Estimates from a network trained on simulations for possibly hypothetical materials (not calculations)

- B62N32H6 glass (at.%, 2.293 g/cm3): ML-DFT-r2SCAN (remark: a learned potential made the glass) static dielectric constant 9.0
- (Sc2O3)0.653(SiO2)0.264(BaO)0.083 glass: ML-DFT-r2SCAN (remark: a learned potential made the glass) static dielectric constant 16.2
- amorphous La50Fe34B16 oxide: ML-DFT-r2SCAN (remark: a learned potential made the glass) static dielectric constant 19.2
- 36.1Al2O3·47.6HfO2·16.3TiO2 glass: ML-DFT-r2SCAN (remark: a learned potential made the glass) static dielectric constant 14.2
- (SnO2)0.906(In2O3)0.042(ZnO)0.052 glass: ML-DFT-r2SCAN (remark: a learned potential made the glass) static dielectric constant 14.8
- Ge41Si16Te27S16 glass: ML-DFT-r2SCAN (remark: a learned potential made the glass) static dielectric constant 18.1
- 27.5Ta2O5·53.6HfO2·15.7SiO2·3.3Al2O3 glass: ML-DFT-r2SCAN (remark: a learned potential made the glass) static dielectric constant 15.0
- Ge0.61La0.39O0.81N0.663 glass: ML-DFT-r2SCAN (remark: a learned potential made the glass) static dielectric constant 17.6
- 43.9Y2O3·33.1SiO2·23ZrO2 glass: ML-DFT-r2SCAN (remark: a learned potential made the glass) static dielectric constant 15.9
- 40GeO2·38ZnO·22WO3 glass: ML-DFT-r2SCAN (remark: a learned potential made the glass) static dielectric constant 9.7
- Sn17Si18Se65 glass: ML-DFT-r2SCAN (remark: a learned potential made the glass) static dielectric constant 12.7
- Te0.89Ti0.11O0.255N1.163 glass: ML-DFT-r2SCAN (remark: a learned potential made the glass) static dielectric constant 23.0
- Si63P29N8 glass (2.650 g/cm3): ML-DFT-r2SCAN (remark: a learned potential made the glass) static dielectric constant 18.1
- Ge13Te25Se52S10 glass: ML-DFT-r2SCAN (remark: a learned potential made the glass) static dielectric constant 13.3
- amorphous Zr71Sr21Ta8 oxide: ML-DFT-r2SCAN (remark: a learned potential made the glass) static dielectric constant 20.5
- (TeO2)0.77(SiO2)0.14(GeO2)0.09 glass: ML-DFT-r2SCAN (remark: a learned potential made the glass) static dielectric constant 17.3
- amorphous Ge15Te17Se68: ML-DFT-r2SCAN (remark: a learned potential made the glass) static dielectric constant 11.4
- amorphous Y62As38 oxide: ML-DFT-r2SCAN (remark: a learned potential made the glass) static dielectric constant 14.7
- (SiO2)0.94(PbO)0.06 glass: ML-DFT-r2SCAN (remark: a learned potential made the glass) static dielectric constant 4.33
- (HfO2)0.63(GeO2)0.37 glass: ML-DFT-r2SCAN (remark: a learned potential made the glass) static dielectric constant 14.1
- amorphous B95Sr5 oxide: ML-DFT-r2SCAN (remark: a learned potential made the glass) static dielectric constant 4.22
- amorphous In58Ga23Ge19 oxide: ML-DFT-r2SCAN (remark: a learned potential made the glass) static dielectric constant 13.7
- amorphous Sb31In9Ge60: ML-DFT-r2SCAN (remark: a learned potential made the glass) static dielectric constant 29.9
- amorphous As15Sb4Se81: ML-DFT-r2SCAN (remark: a learned potential made the glass) static dielectric constant 10.6
- Ga12Ge41Te35S12 glass: ML-DFT-r2SCAN (remark: a learned potential made the glass) static dielectric constant 24.1
- amorphous Sn52Hf35S8W5 oxide: ML-DFT-r2SCAN (remark: a learned potential made the glass) static dielectric constant 14.7
- Si11As56Sb33 glass: ML-DFT-r2SCAN (remark: a learned potential made the glass) static dielectric constant 24.3
- amorphous Sn48Se46S6: ML-DFT-r2SCAN (remark: a learned potential made the glass) static dielectric constant 29.6
- Ga25Ge22S53 glass: ML-DFT-r2SCAN (remark: a learned potential made the glass) static dielectric constant 14.0
- Ta77N23 glass (3.190 g/cm3): ML-DFT-r2SCAN (remark: a learned potential made the glass) static dielectric constant 16.2
- 64.9SiO2·20.9B2O3·14.2Ta2O5 glass: ML-DFT-r2SCAN (remark: a learned potential made the glass) static dielectric constant 5.63
- 73.1HfO2·14.3Al2O3·6.9SiO2·5.7TeO2 glass: ML-DFT-r2SCAN (remark: a learned potential made the glass) static dielectric constant 15.4